{"formula": "monoclinic Si2Te3S", "sg": "Cm, #8", "case": "(40-3) surface plane, from the bulk band edges", "xc": "ML-HSE06", "E_vac − E_VBM [eV]": 5.69}
{"formula": "C9H13N3O", "sg": "P-1", "case": "O migration by the vacancy mechanism, charge: -2, path: the easiest", "xc": "ML-r²SCAN on a learned potential's paths", "migration barrier [eV]": 1.30}